| formula | symmetry | method | shear modulus [GPa] |
|---|---|---|---|
| RuTi4Ge | #1 | ML-r2SCAN meta-GGA | 66 |
| La2BiSi2 | Immm | ML-r2SCAN meta-GGA | 33.9 |
| Se2VO3 | #123 | ML-r2SCAN meta-GGA | 45.2 |
| MnY2O4 | #14 | ML-r2SCAN meta-GGA | 54 |
| Li3La8Mn2Sb3O24 | P-1 | ML-r2SCAN+U | 60 |
| Nb2Hf2Ba3KO12 | #123 | ML-r2SCAN+rVV10 | 113 |
| GaCaSbO | #186 | ML-r2SCAN meta-GGA | 31.7 |
| Ni9Fe2TbGe4 | #63 | ML-r2SCAN meta-GGA | 68 |
| Zn6NbY2 | #191 | ML-r2SCAN meta-GGA | 59 |
| U3Zr2N5 | #12 | ML-r2SCAN meta-GGA | 112 |
| Rb2S | P63/mcm | ML-r2SCAN+rVV10 | 8.6 |
| Ru2LiO6 | #150 | ML-r2SCAN meta-GGA | 105 |